Properties predicted by machine learning for possibly hypothetical materials (not simulated directly):

When monoclinic Ta₂W₃Mo₂ in C2/m is calculated with ML-r2SCAN meta-GGA, the K_0 is 271 GPa.
When amorphous Te40Si15Ge5Ga40 is calculated with ML-HSE06 hybrid DFT (remark: a learned potential made the glass), the estimated E_gap (excl. tail states) is 1.7 eV.
We ran ML-HSE06 hybrid DFT on Rb2LaScS4 in P2/m and found that its optical dielectric constant is 4.6.
We ran ML-r2SCAN meta-GGA on hexagonal ScFeGe in P-62m (remark: without LO-TO splitting) and found that its highest-frequency Γ mode without LO–TO splitting is 287 cm⁻¹.
When hexagonal chromium metaphosphate in P-6c2 is calculated with ML-r2SCAN+U (remark: without LO-TO splitting), the highest-frequency Γ mode without LO–TO splitting is 1350 cm⁻¹.
We ran ML-r2SCAN meta-GGA on a neutral N vacancy in SrAcNpN4 in I4mm (N-rich) and found that its ΔE_f is 0.7 eV.
We ran ML-r2SCAN meta-GGA on CaBeO2 in I-42d and found that its electronic contribution to the dielectric constant from r2SCAN is 3.3.
When cubic LaSe(100) on top of tetragonal AgTaF₆(102) is calculated with ML-r2SCAN+rVV10 (remark: this method failed a lab check), the work of separation (WoS) is 1.4 J m-2.
When monoclinic Y₄PtGeS₂ in P2/m is calculated with ML-r2SCAN meta-GGA, the E_form is -1.7 eV/atom.
We ran ML-r2SCAN with HSE06's shift on amorphous Ge₃₈P₁₈Se₄₄ (remark: a learned potential made the glass; this method failed a lab check) and found that its estimated Tauc band gap is 1.0 eV.
We ran ML-r2SCAN meta-GGA on the (110) surface of Mg16Te8SeO7 in I-4 and found that its specific surface energy is 0.5 J m-2.
We ran ML-r2SCAN+rVV10 on Tl2MnGeSe4 in I-42m (remark: without LO-TO splitting) and found that its highest-frequency Γ mode without LO–TO splitting is 282 cm⁻¹.